ML-r²SCAN+rVV10 predicts that In3Sn3As5 (I2_12_12_1) has a predicted VBM–CBM gap of 0.00 eV.